Q: What does ML-r2SCAN+rVV10 with HSE06 band edges give for monoclinic TiS$_3$(10$\bar{1}$) covered by cubic SrN$_2$O$_6$(100), coincidence cell 2?
A: The VBM of the film relative to the substrate is -3.95 eV.

Task: estimate the ML-r2SCAN+rVV10 with HSE06 band edges result for RbZnF$_3$(110) [Pm$\bar{3}$m] covered by monoclinic ZrSe$_3$(001), coincidence cell 3.
Answer: VBM of the film relative to the substrate 3.41 eV

Q: What does ML-r2SCAN+rVV10 with HSE06 band edges give for Pbam PbZrO3(001) on Fm-3m HgF2(110), fit 4?
A: The VBM of the film relative to the substrate is 1.71 eV.

Q: What does ML-r2SCAN+rVV10 with HSE06 band edges give for F-43m SiC(100) on I4/mmm Ba4Sb2O(001)?
A: The VBM of the film relative to the substrate is -1.11 eV.

Task: estimate the ML-r2SCAN+rVV10 with HSE06 band edges result for orthorhombic MoO$_3$(100) covered by cubic RuS$_2$(100).
Answer: VBM of the film relative to the substrate 1.89 eV

Task: estimate the ML-r2SCAN+rVV10 with HSE06 band edges result for P63mc CdSe(11-20) on Cmcm InVO4(010).
Answer: VBM of the film relative to the substrate 2.29 eV

Q: What does ML-r2SCAN+rVV10 with HSE06 band edges give for tetragonal LaCuOS(101) covered by cubic PtP$_2$(100)?
A: The VBM of the film relative to the substrate is 0.20 eV.

Q: What does ML-r2SCAN+rVV10 with HSE06 band edges give for Fd-3m Lu2Sn2O7(110) on I-43d Bi4Si3O12(110)?
A: The VBM of the film relative to the substrate is -0.36 eV.

Task: estimate the ML-r2SCAN+rVV10 with HSE06 band edges result for wurtz-stannite Cu$_2$ZnSiS$_4$(010) covered by rhombohedral InSe(0001).
Answer: VBM of the film relative to the substrate 0.12 eV

Task: estimate the ML-r2SCAN+rVV10 with HSE06 band edges result for hexagonal BeO(10$\bar{1}$0) covered by orthorhombic Rb$_2$S$_3$(110), coincidence cell 2.
Answer: VBM of the film relative to the substrate 3.68 eV

Q: What does ML-r2SCAN+rVV10 with HSE06 band edges give for R-3m CdCl2(0001) on Pnma LaBO3(101)?
A: The VBM of the film relative to the substrate is -2.30 eV.

Task: estimate the ML-r2SCAN+rVV10 with HSE06 band edges result for tetragonal LaCuOSe(100) covered by orthorhombic Bi$_2$TeO$_6$(110).
Answer: VBM of the film relative to the substrate -2.24 eV